Task: estimate the ML-r2SCAN with HSE06 band edges result for a substitutional F impurity at the O site in V₂O₃(SeO₄)₂ (C2/c) (remark: further charges may be stable).
Answer: (0/+) CTL above the VBM 2.3 eV

Task: estimate the ML-HSE06 hybrid DFT result for a substitutional Mo impurity at the vanadium site in aluminum vanadate (AlVO₄) (P1̄) (remark: further charges may be stable).
Answer: (0/+) CTL above the VBM 3.7 eV

Task: estimate the ML-r2SCAN+rVV10 with HSE06 band edges result for a Sr vacancy defect in strontium peroxide (SrO₂) (C2/c) (remark: further charges may be stable).
Answer: (0/+) CTL above the VBM 0.6 eV

Task: estimate the ML-DD-RSH-CAM result for a S interstitial in orthorhombic silver gallium sulfide (remark: further charges may be stable).
Answer: (0/+) CTL above the VBM 0.8 eV

Task: estimate the ML-HSE06 hybrid DFT result for an Al-on-In antisite defect in InAl₂DyN₄ (I4̄2m) (remark: further charges may be stable; 4f levels left out).
Answer: (0/+) CTL above the VBM 0.1 eV

Q: What does ML-HSE06 hybrid DFT give for a substitutional F impurity at the O site in barium indate (Ba₂In₂O₅) (Ama2) (remark: further charges may be stable)?
A: The (0/+) CTL above the VBM is 2.3 eV.

Task: estimate the ML-HSE06 hybrid DFT result for a substitutional F impurity at the S site in AgRbCdGeS₄ (I4̄) (remark: further charges may be stable).
Answer: (0/+) CTL above the VBM 1.6 eV

Task: estimate the ML-HSE06 hybrid DFT result for a Cu-on-Nb antisite defect in CuNbS₃ (Pnma) (remark: further charges may be stable).
Answer: (0/+) CTL above the VBM 0.3 eV

Task: estimate the ML-r2SCAN+rVV10 with HSE06 band edges result for a substitutional F impurity at the S site in P₂S₇ (P2₁/c) (remark: further charges may be stable).
Answer: (0/+) CTL above the VBM 1.4 eV

Task: estimate the ML-r2SCAN with HSE06 band edges result for a substitutional Br impurity at the S site in Ag₃PS₃ (P1) (remark: further charges may be stable).
Answer: (0/+) CTL above the VBM 1.0 eV

Q: What does ML-DD-RSH-CAM give for a Te-on-Zn antisite defect in BeZnTe₂ (R3m) (remark: further charges may be stable)?
A: The (0/+) CTL above the VBM is 0.6 eV.

Task: estimate the ML-r2SCAN with HSE06 band edges result for interstitial H in YN (Fm-3m) (remark: further charges may be stable).
Answer: (0/+) CTL above the VBM 1.1 eV